Output of a DFT surrogate for possibly hypothetical materials (not calculations)

When RuCrB (Pnma) is calculated with ML-HSE06, the estimated bandgap energy is 0.00 eV.

We ran ML-HSE06 on Al4Si3O12 (Pnma) and found that its estimated bandgap energy is 6.86 eV.